ScAlZn (Cmcm, orthorhombic), V_Zn[0] center, under zinc-rich conditions by ML-r2SCAN meta-GGA => formation energy 1.5 eV
B3YS6 (Ia-3, cubic), V_S[0] center, under sulfur-rich conditions by ML-HSE06 hybrid DFT => formation energy 3.2 eV
In4GaN5 (P21, monoclinic), V_N[0] center, under nitrogen-rich conditions by ML-r2SCAN meta-GGA => formation energy 0.5 eV
Ba3HfO5 (P4/mmm, tetragonal), V_O[0] center, under oxygen-rich conditions by ML-r2SCAN meta-GGA => formation energy 6.2 eV
K4CdAsP (P21/m, monoclinic), V_Cd[0] center, under cadmium-rich conditions by ML-r²SCAN+rVV10 => formation energy 1.6 eV
Cu4Ni5Al10 (P4/m, tetragonal), V_Cu[0] center, under copper-rich conditions by ML-r2SCAN meta-GGA => formation energy 0.3 eV
LaPt2Au2 (P4/mmm, tetragonal), V_Pt[0] center, under platinum-rich conditions by ML-r2SCAN meta-GGA => formation energy 0.6 eV
ZrAuCu (P63/mmc), neutral Au vacancy, Au-rich by ML-r2SCAN meta-GGA => formation energy 2.1 eV
LiMg2MnAsP2 (P212121), neutral P vacancy, P-rich by ML-r2SCAN meta-GGA => formation energy 2.4 eV
Ba6Sn3P2PtPb3O24 (Fm-3m, cubic), V_Sn[0] center, under tin-rich conditions by ML-r2SCAN meta-GGA => formation energy 7.6 eV
ZnAl2GeSe6 (C2, monoclinic), V_Se[0] center, under selenium-rich conditions by ML-r²SCAN+rVV10 => formation energy 1.9 eV
Ga5RhZn2 (R-3m, rhombohedral), V_Zn[0] center, under zinc-rich conditions by ML-r2SCAN meta-GGA => formation energy 0.3 eV